{"compound": "Cs2PdSe16", "space_group": "#83", "method": "ML-r²SCAN+rVV10", "remark": "without LO-TO splitting", "highest-frequency Γ mode without LO–TO splitting [cm^-1]": 267}